1. BL Zr2AsTe2: ML-r2SCAN+rVV10 (remark: this method failed a lab check) interfacial work of separation 0.359 J m-2
2. Nb3O6Ti (space group R-3), substitutional Cl impurity at the O site, in the growth that favours it most: ML-r2SCAN with HSE06 band edges (remark: further charges may be stable) defect formation enthalpy with the Fermi energy at midgap 1.49 eV
3. non-crystalline Hf0.77Ta0.23O2.12: ML-r2SCAN+rVV10 (remark: a learned potential made the glass) Young's modulus (Y) 139 GPa
4. HfKNaO3 (space group Cmcm): ML-r²SCAN ion-clamped dielectric constant (r²SCAN) 3.02
5. MgMoO3 (space group P-1): ML-r2SCAN+U and HSE06 high-frequency dielectric constant 5.53
6. InPd2Rh (space group Pmmn): ML-r²SCAN bare plasma frequency ω_pl 3.92 eV
7. hexagonal WS2(0001) grown on tetragonal CuAlS2(110): ML-r2SCAN+rVV10 (remark: this method failed a lab check) separation work 0.24 J m-2
8. AsLa5S4 (space group R-3m), (10-110) facet: ML-RPBE E_ads of OH (RPBE) -1.38 eV
9. LiMn4O8 (space group Cm), (31-2) facet, from the bulk band edges: ML-r2SCAN+U ionization potential 6.39 eV
10. Cmcm NiB(111) on P-6m2 GaSe(0001): ML-r2SCAN+rVV10 with HSE06 band edges (remark: this method failed a lab check) electron barrier height 0.74 eV
11. MgSn4S5 (space group R-3m): ML-r2SCAN+rVV10 shear modulus 35.4 GPa
12. orthorhombic SrGd2O4(001)/cubic PbSe(100) heterojunction: ML-r2SCAN+rVV10 with HSE06 band edges (remark: 4f levels left out) valence-band edge of SrGd2O4 above that of PbSe -2.31 eV
13. amorphous Zr55Co45 oxynitride with 27% N: ML-r2SCAN+rVV10 (remark: a learned potential made the glass) density 5.65 g/cc
14. Mn3MoO6 (space group R-3): ML-r2SCAN+U ΔE_f -2.03 eV per atom
15. CaO6Sc2Sn (space group R3): ML-r²SCAN (remark: without LO-TO splitting) maximum zone-center phonon frequency (no LO-TO splitting) 649 cm^-1
16. BaNiO3 (space group P-62m): ML-HSE06 high-frequency dielectric constant 5.03
17. InGa4S5 (space group Pnnm), temperature: 300: ML-r2SCAN+rVV10 isotropic average of the lattice thermal conductivity tensor at 300 K without isotopic disorder (phonon Boltzmann equation, r2SCAN meta-GGA) 7.0 W/m-K
18. CuGaTa2 (space group P4/mmm): ML-r²SCAN shear modulus 66 GPa
19. AgMgSc (space group I4mm): ML-r²SCAN ΔE_f -0.17 eV per atom
20. 1L-α-In2Se3 (tetrahedral In down) contacted by TaS2: ML-r2SCAN+rVV10 unrelaxed work of separation W_sep 0.25 J m-2
21. K3O8Sc3Tc (space group R-3m), (0001) facet: ML-r²SCAN ionization potential 1.25 eV
22. Fe2LaO2Se2Y (space group P4mm): ML-r²SCAN ε(0) 24.2
23. non-crystalline Ga0.19Sb0.24Te0.39Se0.18: ML-HSE06 (remark: a learned potential made the glass) predicted energy gap excluding band tails 1.59 eV
24. AlP0.9375As0.0625/Ga0.8125Al0.1875Sb, pseudomorphic on In0.375Al0.625Sb(001): ML-HSE06+SOC (remark: this method failed a lab check) conduction-band edge of Al0.1875Ga0.8125Sb above that of AlAs0.0625P0.9375 0.65 eV